Surrogate-model predictions for materials that may not exist (not calculations).

[ML-r2SCAN] La4InGa [C2/m]: resistivity times mean free path along worst axis = 30.8 ×10⁻¹⁶ Ω m²